These calculated values have been blurred a little, so none is exact

crystal	space group	system	theory	remark	result
TiO2	I41/amd	Br migration by the interstitial mechanism, anatase, charge -1	approximate r²SCAN	-	migration barrier within the (0 0 1) plane 0.98 eV
zinc-blende GaSb	-	Ag interstitial migration, q=+1	approximate r²SCAN	-	energy barrier for three-dimensional migration 0.31 eV
ZrSiO4	I41/amd	Sn migration by the interstitial mechanism, zircon-type, charge +4	approximate r²SCAN	In r2SCAN a form with the displaced host atom further from the guest, or the host further rearranged, lies up to 0.6 eV below the lowest compact form	Em along [0 0 1] 0.4 eV
rock-salt TaC	-	Zn–vacancy pair moving on the Ta sublattice	approximate r²SCAN	The lowest form has the vacancy as far from the guest as the definition allows, so they may repel, and be kept together only by the definition	energy barrier for three-dimensional migration 4.34 eV
zinc-blende GaAs	-	He interstitial migration, q=0	approximate r²SCAN	-	energy barrier for three-dimensional migration 1.02 eV
tetragonal ZrO2	-	B interstitial migration, q=+3	approximate r²SCAN	With this defect the whole of the smaller supercell can distort from the tetragonal structure, and fall in r2SCAN by 0.2 eV	migration barrier within the (0 0 1) plane 1.23 eV
fluorite-type CaF2	-	Al interstitial migration, q=+3	approximate r²SCAN	2 of the search's elastic bands or relaxations gave no result, which could hide a lower path	energy barrier for three-dimensional migration 1.37 eV
wurtzite BeO	-	Ca–vacancy pair moving on the Be sublattice, q=-2	approximate r²SCAN	-	migration barrier within the (0 0 1) plane 2.04 eV